Rough figures, taken from calculations and perturbed at random

approximate HSE06 run on α-quartz SiO2, substitutional Sn on the Si site with the S_O substitutional defect as its nearest neighbour finished: binding energy (positive if they attract) (Fermi level at mid-gap) = 0.82 eV
approximate HSE06 run on α-Al2O3, Cl on O's site next to F on O's site finished: binding energy (positive if they attract) (between neutral defects) = 2 eV
approximate HSE06 run on 4H-SiC (space group P63mc), nearest-neighbour pair of one N atom in an interstitial position and N at an interstitial site (remark: N_i can rearrange into a lower defect) finished: binding energy for N_i(-1) + N_i(-1) → N_i–N_i(-2) = 1.07 eV
approximate HSE06 run on baddeleyite-type HfO2, Al on the Hf site paired with Ta on the Hf site finished: pair binding energy (Al_Hf(-1) + Ta_Hf(0) → Al_Hf–Ta_Hf(-1)) = 0.26 eV
approximate HSE06 run on monoclinic ZrO2 (space group P21/c), first-neighbour pair formed by a single La atom replacing Zr and the Ga-on-Zr substitution finished: binding energy for E_F pinned at mid-gap = 0.21 eV
approximate HSE06 run on diamond cubic Si (space group Fd-3m), In_Si substitution paired with a Cu atom at an interstitial site finished: fixed-charge binding energy (q = 0) = 0.47 eV
approximate HSE06 run on Hf0.5Zr0.5O2 in hafnia's polar orthorhombic form, with Hf and Zr in alternate (001) planes, Y_Zr-H_i complex finished: binding energy for all-neutral constituents = 5.2 eV
approximate HSE06 run on wurtzite GaN, Mn substituting for Ga with In occupying one Ga site as its nearest neighbour finished: binding energy of the pair in charge state 0 = 0.17 eV